Surrogate-model predictions

Task: estimate the ML-r²SCAN result for In migration by the interstitial mechanism in HfO2 (space group Pca21) (polar orthorhombic, charge +1).
Answer: migration barrier 1.66 eV

Q: What does estimated HSE06 give for a complex of a germanium atom occupying a calcium lattice site and hydrogen in an interstitial position (Ge_Ca–H_i) in cubic calcium fluoride?
A: The binding energy (positive if they attract) (Ge_Ca(0) + H_i(+1) → Ge_Ca–H_i(+1)) is 1.64 eV.

Q: What does ML-estimated HSE06 give for Cu on Zn's site next to interstitial K in wurtzite ZnO (space group P63mc)?
A: The binding energy (positive if they attract) (Cu_Zn(0) + K_i(+1) → Cu_Zn–K_i(+1)) is 0.21 eV.

Q: What does surrogate r²SCAN give for carbon hopping between interstitial positions in β-silicon nitride (q=-2)?
A: The migration barrier is 1.06 eV.

Q: What does estimated HSE06 give for a complex of chromium in an interstitial position and lithium in an interstitial position (Cr_i–Li_i) in c-silicon?
A: The binding energy (positive if they attract) (Cr_i(0) + Li_i(+1) → Cr_i–Li_i(+1)) is 0.34 eV.

Task: estimate the ML-HSE06 result for a complex of a calcium atom occupying an aluminum lattice site and a zinc atom occupying an aluminum lattice site (CaAl–ZnAl) in alpha-alumina.
Answer: binding energy (positive if they attract) (Ca_Al(+1) + Zn_Al(0) → Ca_Al–Zn_Al(+1)) 0.61 eV

Q: What does estimated HSE06 give for a complex of a strontium atom occupying a germanium lattice site and a tantalum atom occupying a germanium lattice site (SrGe–TaGe) in rutile germanium dioxide (space group P42/mnm) (remark: shallow levels aren't counted)?
A: The transition level above valence band (0/-1) is 1.1 eV.

Q: What does surrogate HSE06 give for a complex of an yttrium atom occupying a titanium lattice site and vanadium in an interstitial position in rutile (titanium dioxide) (remark: shallow levels aren't counted)?
A: The transition level above valence band (+2/+1) is 1.99 eV.

Task: estimate the ML-predicted HSE06 result for Sc on Be's site next to interstitial Li in wurtzite BeO (space group P63mc).
Answer: binding energy (positive if they attract) (Sc_Be(-1) + Li_i(0) → Sc_Be–Li_i(-1)) 2.28 eV

Task: estimate the estimated r²SCAN result for vacancy-assisted diffusion of substitutional ruthenium on carbon sites in 4H-silicon carbide (q=0).
Answer: migration barrier 4.68 eV

Q: What does estimated r²SCAN give for W migration by the interstitial mechanism in LaAlO3 (space group R-3c) (rhombohedral, charge +6)?
A: The migration barrier is 3.69 eV.

Q: What does surrogate HSE06 give for a complex of an arsenic atom occupying an oxygen lattice site and a carbon atom occupying an oxygen lattice site (AsO–CO) in sinoite (disilicon dinitride oxide) (remark: shallow levels aren't counted)?
A: The transition level above valence band (+3/+2) is 0.09 eV.

Task: estimate the estimated HSE06 result for a complex of cobalt in an interstitial position and fluorine in an interstitial position (Co_i–F_i) in c-boron nitride.
Answer: binding energy (positive if they attract) (Co_i(0) + F_i(-1) → Co_i–F_i(-1)) 0.8 eV

Q: What does ML-estimated HSE06 give for a complex of a boron atom occupying a gallium lattice site and a lanthanum atom occupying a gallium lattice site (BGa–LaGa) in zincblende gallium arsenide?
A: The binding energy (positive if they attract) (B_Ga(0) + La_Ga(0) → B_Ga–La_Ga(0)) is 0.28 eV.

Q: What does ML-estimated HSE06 give for a complex of a cadmium atom occupying a zirconium lattice site and a zinc atom occupying a zirconium lattice site (CdZr–ZnZr) in zircon-type ZrSiO4 (remark: shallow levels aren't counted)?
A: The transition level above valence band (+1/0) is 0.25 eV.

Task: estimate the surrogate HSE06 result for a complex of a sulfur atom occupying an oxygen lattice site and a strontium atom occupying a silicon lattice site (SO–SrSi) in alpha-quartz silica.
Answer: binding energy (positive if they attract) (between neutral defects) 3.63 eV